Machine-learning estimates, not calculations

Compound	Space group	Case	Theory	Result
β-carborundum	-	B-for-C substitution complexed with Ni at an interstitial site	ML-HSE06	binding energy of the complex for EF at the CBM (positive means attraction) 0.45 eV
alpha-quartz GeO2	P3121	Si on Ge's site next to Ta on Ge's site	estimated HSE06	binding energy of the complex for EF at the CBM (positive means attraction) 0.11 eV
HfZrO4	Pc	Zn on Hf's site next to Zn on Zr's site, an ordered alloy	surrogate HSE06	binding energy of the complex for Zn_Hf^2+ + Zn_Zr^+ ⇌ (Zn_Hf–Zn_Zr)^3+ (positive means attraction) 0.59 eV
c-elemental silicon	-	substitutional Ag atom complexed with a substitutional P atom	surrogate HSE06	binding energy of the complex for EF at the CBM (positive means attraction) 1.43 eV
wurtzite aluminium nitride	P63mc, #186	Mo-for-Al substitution complexed with the N self-interstitial	ML-HSE06	binding energy of the complex for Mo_Al^- + N_i^- ⇌ (Mo_Al–N_i)^2- (positive means attraction) 1.76 eV
diamond (carbon)	-	substitutional Cl atom complexed with a substitutional S atom	ML-estimated HSE06	binding energy of the complex for neutral pair from neutral constituents (positive means attraction) 4.03 eV
baddeleyite-type hafnium dioxide	-	W-for-Hf substitution complexed with Co at an interstitial site	ML-predicted HSE06	binding energy of the complex for W_Hf^2+ + Co_i^3+ ⇌ (W_Hf–Co_i)^5+ (positive means attraction) -1.15 eV
sphalerite-type cadmium(II) telluride	-	As-for-Cd substitution complexed with an O-for-Te substitution	surrogate HSE06	binding energy of the complex for neutral pair from neutral constituents (positive means attraction) 0.43 eV
sinoite (disilicon dinitride oxide)	-	Ga-for-Si substitution complexed with a P-for-O substitution	ML-predicted HSE06	binding energy of the complex for Ga_Si^+ + P_O^2+ ⇌ (Ga_Si–P_O)^3+ (positive means attraction) 3.82 eV
hexagonal lanthanum(III) oxide	P-3m1, #164	Ga-for-La substitution complexed with Cu at an interstitial site	ML-predicted HSE06	binding energy of the complex for Ga_La^+ + Cu_i^2+ ⇌ (Ga_La–Cu_i)^3+ (positive means attraction) 0.72 eV
diamond-cubic Ge	Fd-3m	Al on Ge's site next to interstitial vanadium (V, which isn't a vacancy)	ML-predicted HSE06	binding energy of the complex for EF at midgap (positive means attraction) 0.76 eV
ceria (CeO2)	Fm-3m	Al on Ce's site next to interstitial H	surrogate HSE06	binding energy of the complex for Al_Ce^- + H_i^0 ⇌ (Al_Ce–H_i)^- (positive means attraction) 0.77 eV
indium gallium zinc oxide	P2/m, #10	Ge-for-Zn substitution complexed with a N-for-O substitution, an ordered alloy	ML-HSE06	binding energy of the complex for Ge_Zn^2+ + N_O^4+ ⇌ (Ge_Zn–N_O)^6+ (positive means attraction) -2.3 eV
ZrSiO4	I41/amd	Nb on Zr's site next to interstitial H	estimated HSE06	binding energy of the complex for Nb_Zr^- + H_i^+ ⇌ (Nb_Zr–H_i)^0 (positive means attraction) 1.25 eV
baddeleyite (zirconium oxide)	-	Be-for-Zr substitution complexed with a N-for-O substitution	ML-predicted HSE06	binding energy of the complex for Be_Zr^0 + N_O^5+ ⇌ (Be_Zr–N_O)^5+ (positive means attraction) 3.93 eV
anatase titanium(IV) oxide	I41/amd, #141	In-for-Ti substitution complexed with a Li-for-Ti substitution	ML-estimated HSE06	binding energy of the complex for In_Ti^0 + Li_Ti^+ ⇌ (In_Ti–Li_Ti)^+ (positive means attraction) 0.53 eV
MgO	Fm-3m	I on O's site next to Y on Mg's site	estimated HSE06	binding energy of the complex for neutral pair from neutral constituents (positive means attraction) 1.39 eV
β-gallia	-	Ga vacancy complexed with C at an interstitial site	ML-estimated HSE06	binding energy of the complex for V_Ga^- + C_i^2+ ⇌ (V_Ga–C_i)^+ (positive means attraction) 4.18 eV
wurtzite gallium mononitride	-	Li-for-Ga substitution complexed with a Ti-for-Ga substitution	surrogate HSE06	binding energy of the complex for Li_Ga^2- + Ti_Ga^+ ⇌ (Li_Ga–Ti_Ga)^- (positive means attraction) 1.26 eV
bixbyite indium sesquioxide	Ia-3, #206	P-for-O substitution complexed with an O vacancy	surrogate HSE06	binding energy of the complex for neutral pair from neutral constituents (positive means attraction) 1.94 eV
beta-Si3N4	P63/m	Be on Si's site next to Sr on Si's site	ML-predicted HSE06	binding energy of the complex for Be_Si^2- + Sr_Si^2- ⇌ (Be_Si–Sr_Si)^4- (positive means attraction) -1.67 eV
zinc-blende gallium monoarsenide	F-43m, #216	O-for-As substitution complexed with Cu at an interstitial site	ML-predicted HSE06	binding energy of the complex for O_As^+ + Cu_i^+ ⇌ (O_As–Cu_i)^2+ (positive means attraction) -0.02 eV
alpha-SnO	P4/nmm	Ba on Sn's site next to N on O's site	estimated HSE06	binding energy of the complex for EF at midgap (positive means attraction) -0.15 eV
BN	F-43m	O on N's site next to Sn on B's site	surrogate HSE06	binding energy of the complex for O_N^+ + Sn_B^0 ⇌ (O_N–Sn_B)^+ (positive means attraction) 1.58 eV